According to ML-r²SCAN, Zr9Ti3Nb4As8 (P-31m) has an energy of formation of -0.96 eV/atom.
According to ML-r²SCAN, Ti8CuAu3 (P4/mmm) has an energy of formation of -0.33 eV/atom.
At the ML-r²SCAN level, Zr6Au3Ge (P2_1/m) shows an energy of formation of -0.52 eV/atom.
At the ML-r2SCAN+rVV10 level, PmVBr8 (P4/mmm) shows an energy of formation of -1.23 eV/atom.
At the ML-r²SCAN level, TlAuSF6 (Aea2) shows an energy of formation of -1.64 eV/atom.
At the ML-r²SCAN level, Ba6AlFeSn (Amm2) shows an energy of formation of -0.15 eV/atom.
At the ML-r²SCAN level, La2NS (I4/mcm) shows an energy of formation of -1.91 eV/atom.
At the ML-r²SCAN level, Ba2Sc3Mn4P12Os3 (P1) shows an energy of formation of -0.89 eV/atom.